Estimates for ideal, clean interfaces

When cubic LuRh2(100) deposited on rhombohedral LaCuO3(01-12) is calculated with ML-predicted r2SCAN+rVV10, the work of separation is 5.62 J/m².